Compound & Method & Remark & Energy of formation from the elements [eV/atom] \\
\hline
a-S$_{0.68}$As$_{0.32}$ & ML-r2SCAN+rVV10 & a learned potential made the glass & 0.0 \\
a-Se$_{0.43}$Zn$_{0.35}$As$_{0.22}$ & ML-r2SCAN+rVV10 & a learned potential made the glass & -0.4 \\
amorphous Sb49Ge21Ga10Te20 & ML-r2SCAN+rVV10 & a learned potential made the glass & 0.1 \\
W$_{0.58}$Ti$_{0.42}$ amorphous alloy & ML-r2SCAN & a learned potential made the glass & 0.2 \\
a-Si-N-B (33 at.% N and 18 at.% B, balance Si, 1.855 g/cc) & ML-r2SCAN+rVV10 & a learned potential made the glass & -0.3 \\
amorphous lanthanum hafnium titanium oxynitride (Hf/(La+Hf+Ti) = 0.34, Ti/(La+Hf+Ti) = 0.18, N/(N+O) = 0.8) & ML-r2SCAN+rVV10 & a learned potential made the glass & -2.1 \\
a-Hf$_{0.49}$La$_{0.42}$Ta$_{0.09}$O$_{1.84}$ & ML-r2SCAN+rVV10 & a learned potential made the glass & -3.7 \\
amorphous Fe81Nb8P11 & ML-r2SCAN & a learned potential made the glass & 0.0 \\
a-Al$_{0.57}$Ti$_{0.37}$P$_{0.06}$O$_{1.75}$ & ML-r2SCAN+rVV10 & a learned potential made the glass & -3.2 \\
amorphous Zr48Sn47Zn5 oxide & ML-r2SCAN+rVV10 & a learned potential made the glass & -2.7 \\
a-Se$_{0.39}$As$_{0.31}$In$_{0.19}$Te$_{0.11}$ & ML-r2SCAN+rVV10 & a learned potential made the glass & -0.2 \\
a-Te$_{0.55}$In$_{0.3}$Sb$_{0.15}$ & ML-r2SCAN+rVV10 & a learned potential made the glass & -0.2 \\
a-C$_{0.79}$Cu$_{0.09}$H$_{0.08}$O$_{0.04}$ (2.649 g/cc) & ML-r2SCAN+rVV10 & a learned potential made the glass & 0.4 \\
a-As$_{0.57}$Te$_{0.28}$Sn$_{0.08}$Sb$_{0.07}$ & ML-r2SCAN+rVV10 & a learned potential made the glass & 0.1 \\
amorphous Si91Ta9 oxynitride with 24% N & ML-r2SCAN+rVV10 & a learned potential made the glass & -2.4 \\
a-Zr$_{0.88}$H$_{0.12}$ (2.129 g/cc) & ML-r2SCAN+rVV10 & a learned potential made the glass & 0.0 \\
amorphous Zr54La18Al14Hf14 oxide & ML-r2SCAN+rVV10 & a learned potential made the glass & -3.7 \\
a-Se$_{0.52}$Te$_{0.19}$As$_{0.18}$Ge$_{0.11}$ & ML-r2SCAN+rVV10 & a learned potential made the glass & 0.0 \\
amorphous Pd60Al24Ti16 oxide & ML-r2SCAN+rVV10 & a learned potential made the glass & -1.9 \\
a-Hf$_{0.69}$Al$_{0.18}$Mg$_{0.13}$O$_{1.78}$ & ML-r2SCAN+rVV10 & a learned potential made the glass & -3.6 \\
a-Sn$_{0.62}$Ga$_{0.26}$Si$_{0.12}$O$_{1.87}$ & ML-r2SCAN+rVV10 & a learned potential made the glass & -1.9 \\
a-Hf$_{0.67}$Ta$_{0.2}$Al$_{0.13}$O$_{2.04}$ & ML-r2SCAN+rVV10 & a learned potential made the glass & -3.5 \\
a-Al$_{0.41}$Mg$_{0.39}$Si$_{0.2}$O$_{1.41}$ & ML-r2SCAN+rVV10 & a learned potential made the glass & -3.1 \\
amorphous Sc53Ti40Nb7 oxide & ML-r2SCAN+rVV10 & a learned potential made the glass & -3.5 \\